| crystal | space group | case | functional | remark | result |
|---|---|---|---|---|---|
| film of hexagonal MoC(10-10) on hexagonal PrBr3(10-10) | - | - | ML-r2SCAN+rVV10 with HSE06 band edges | this method failed a lab check; 4f levels left out | electron Schottky barrier 2.04 eV |
| Y5Al5Se6O9 | C2/m | (101) surface | ML-r2SCAN+rVV10 | - | valence band maximum below the vacuum level 5.38 eV |